USb2S2O4F12 (No. 59) by ML-r²SCAN+U+rVV10 => average phonon frequency 318 cm^-1